# Machine-learning estimates (not first-principles results)

According to ML-HSE06 + spin-orbit coupling, the ZnSTe (Te content 50%)/GaP interface grown on GaAs(001) (remark: this method failed a lab check) has a barrier height for electrons going from the first layer to the second layer of -0.40 eV.

According to ML-GW (G₀W₀@r2SCAN), K2SrPdSF4 (Cmmm, no. 65) has an estimated bandgap energy of 3.13 eV.

According to ML-DFT-r2SCAN, BaB3C2N (C2/c, no. 15) has an estimated bandgap energy of 0.18 eV.

At the ML-r2SCAN+rVV10 level, the (010) surface of Be4STe3 (Pmn21) shows an E_vac − E_VBM of 5.61 eV.

At the ML-r2SCAN+rVV10 level, Sr12PrSi4IN2F4 (Fm-3m, no. 225) shows a conduction-band effective mass of 0.28 m_0.

According to ML-DFT-r2SCAN, Y3NbO7 (C2221) has a mean κ_lat at 300 K with no phonon–isotope scattering (r2SCAN phonon BTE) of 2.38 W m⁻¹ K⁻¹.

At the ML-DFT-HSE06 level, a Ni dopant on a Zn site in ZnGaON (Pca2_1, no. 29) (remark: further charges may be stable) shows an acceptor ionization energy (0/-) of 2.79 eV.

At the ML model of the study of adsorption in HSE06+D4 (starting from r2SCAN's structures) level, Ba3Np2N6(100) (I4/mmm, no. 139) shows an E_ads(O) from HSE06+D4 of 0.05 eV.

According to ML-DFT-r2SCAN, Ac2NHTe (I-4m2, no. 119) has a high-frequency dielectric constant ε_∞ of 7.26.

At the ML-r2SCAN+rVV10 level, Al(001)/Ti-terminated PbTiO3(100) (remark: this method failed a lab check) shows a reversible work per unit area to separate the interface into two free surfaces of 1.34 J/m^2.

According to ML-DFT-r2SCAN, W3Al25 (R-3m, no. 166) has a ΔE_f of -0.07 eV atom⁻¹.

At the ML-DFT-r2SCAN level, amorphous SiO2/HfO2 with an oxide layer of 75% Sm and 25% Be (remark: a learned potential made the glass; this method failed a lab check; the HfO2 is largely crystalline) shows a threshold-voltage change (ΔV_TH) of -0.399 V.

At the ML-r2SCAN+rVV10 level, Pnma Ir2Si(001) on P21/m Bi2In4S9(001) (remark: this method failed a lab check) shows a work per unit area to separate the interface into two free surfaces of 1.66 J/m^2.

At the ML-DFT-r2SCAN level, Pd5Ni2Al (Pbam, no. 55) shows an intrinsic resistivity at 300 K of 11.7 μΩ cm.

According to an ML model of a learned potential, (Ga0.69Al0.31)2O3 glass has a volumetric mass density of 3.91 g/cm^3.

At the ML-r2SCAN+rVV10 level, C13H10ClNO (P-1, no. 2) shows a conduction-band effective mass of 6.3 m_0.

At the ML-DFT-r2SCAN level, a neutral Pd vacancy in Y3Pd12Ag (P4/mmm) (Pd-rich) shows an E_f of 0.90 eV.

According to ML-r2SCAN+rVV10, amorphous In53Si47 oxynitride with 32% N (remark: a learned potential made the glass) has a volumetric mass density of 5.02 g/cm^3.

According to ML-DFT-r2SCAN, Li4Ca4Cd3In4SnSe16 (Cm) (remark: without LO-TO splitting) has a highest Γ-point phonon frequency of 335 cm⁻¹.

At the ML-r2SCAN+rVV10 level, Ta(110) on V2C(111) (ζ-Fe2N structure) (remark: this method failed a lab check) shows a reversible work per unit area to separate the interface into two free surfaces of 4.56 J/m^2.

At the ML-DFT-r2SCAN level, B26.1Si12.3O57.3N4.3 glass (remark: a learned potential made the glass) shows a dielectric constant κ (static) of 3.67.

At the ML-DFT-HSE06 level, Si-Mg-O glass (cation ratio Si:Mg = 86:14) (remark: a learned potential made the glass) shows an estimated band gap (tail states included) of 5.79 eV.

At the ML-r2SCAN with HSE06 band edges level, a RhSn2/Ga2AsP(110) Schottky contact (remark: this method failed a lab check) shows a Schottky barrier Φ_n of 1.18 eV.

At the ML-DFT-HSE06 level, a N dopant on an O site in La3AlO6 (Cmc2_1, no. 36) (remark: further charges may be stable) shows a (+/0) level relative to the valence band maximum of 1.78 eV.